A fitted model's guesses for real and hypothetical materials (not calculations):

[ML-HSE06] CaS (Fm3̄m), I-for-S substitution (remark: further charges may be stable): (0/-) acceptor level above the valence band = 3.8 eV
[ML-HSE06] Ba₄Si₂O₇F₂ (P2₁/c), missing Ba atom (remark: further charges may be stable): (0/-) acceptor level above the valence band = 0.8 eV
[ML-r2SCAN with HSE06 band edges] SiS2 (P21/c), P on S's site (remark: further charges may be stable): (0/-) acceptor level above the valence band = 2.2 eV
[ML-r²SCAN] o-HfO₂ (Pca2₁), Mn-for-Hf substitution (remark: further charges may be stable): (0/-) acceptor level above the valence band = 2.0 eV
[ML-r2SCAN+rVV10 with HSE06 band edges] BaYAgSe3 (Cmcm), K on Ba's site (remark: further charges may be stable): (0/-) acceptor level above the valence band = 0.0 eV
[ML-DD-RSH-CAM] CaO₂ (C2/c), Cl-for-O substitution (remark: further charges may be stable): (0/-) acceptor level above the valence band = 3.6 eV
[ML-DD-RSH-CAM] GaAlF₆ (R3̄), Si-for-Ga substitution (remark: further charges may be stable): (0/-) acceptor level above the valence band = 9.3 eV
[ML-r2SCAN+rVV10 with HSE06 band edges] Ga₃S₄ (C2/m), Br-for-S substitution (remark: further charges may be stable): (0/-) acceptor level above the valence band = 1.9 eV